Surrogate-model predictions

tungstenite (WS2) [P63/mmc], Hf on W's site next to Ti on W's site / ML-estimated HSE06 (remark: shallow levels aren't counted) / energy of the -1/-2 transition above the valence band top: 0.55 eV
β-Ga2O3, Nb on the Ga sublattice directly beside F substituting for O / surrogate HSE06 / defect-pair binding energy for F_O(+1) + Nb_Ga(+1) → F_O–Nb_Ga(+2): -0.54 eV
orthorhombic Si2N2O, complex of carbon replacing an oxygen atom and an I_N substitution / estimated HSE06 (remark: shallow levels aren't counted) / thermodynamic +1/0 level above the valence band: 2.86 eV
bixbyite In2O3 [Ia-3], Ag on the In site next to Hf on the In site / surrogate HSE06 (remark: shallow levels aren't counted) / +1/0 level, VBM-referenced: 0.78 eV
bulk 2H-MoS2, 1NN complex of a vacancy left by a missing S atom with Y substituting for Mo / ML-HSE06 (remark: shallow levels aren't counted) / -1/-2 level, VBM-referenced: 0.52 eV
crystalline InGaZnO4, with Ga and Zn ordered in rows, nearest-neighbour configuration of substitutional Hf on the Zn site and Al at a site normally held by Zn / ML-HSE06 / neutral complex dissociation energy: -0.51 eV
wurtzite AlN, Se occupying one N site immediately neighbouring substitutional B on the Al site / ML-predicted HSE06 / binding energy (positive if they attract) (B_Al(0) + Se_N(0) + e⁻ → B_Al–Se_N(-1)): 1.75 eV
baddeleyite-type HfO2, single Re atom replacing Hf with a vacancy left by a missing O atom as its nearest neighbour / ML-estimated HSE06 (remark: shallow levels aren't counted) / -1/-2 ionization level above the VBM: 4.9 eV
zinc-blende GaSb [F-43m], nearest-neighbour configuration of Na substituting for Ga and the Ti_Ga substitutional defect / estimated HSE06 / E_B (neutral): 1.12 eV
alpha-Al2O3 [R-3c], 1NN complex of the La-on-Al substitution with a single Be interstitial / ML-predicted HSE06 (remark: shallow levels aren't counted) / +3/+2 thermodynamic level (from VBM): 0.11 eV
bixbyite Sc2O3, Te on the O site paired with a O vacancy with charge 0 / ML-predicted r2SCAN / rate-limiting migration barrier: 3.03 eV
rock-salt MgO, Cl_O substitutional defect in the first coordination shell of Ti at a site normally held by Mg / ML-predicted HSE06 / binding energy when E_F lies at mid-gap: -0.36 eV
beta-Si3N4 [P63/m], nearest-neighbor pair of P substituting for Si and Ag on the Si site / ML-HSE06 / binding energy, neutral complex from neutral partners: 4.87 eV
bulk hexagonal BN, interstitial Fe atom paired with the Sr-on-B substitution at nearest-neighbour distance / ML-predicted HSE06 (remark: shallow levels aren't counted) / +2/+1 thermodynamic level (from VBM): 0.06 eV
4H-SiC, nearest-neighbour pair of interstitial Cr and a vacancy left by a missing Si atom / ML-estimated HSE06 (remark: shallow levels aren't counted) / 0/-1 ionization level above the VBM: 1.88 eV
GaP [F-43m], Cu migration by the vacancy mechanism, zinc-blende, on Ga's site, paired with a vacancy of Ga, charge -5 / ML-r2SCAN / migration barrier: 1.95 eV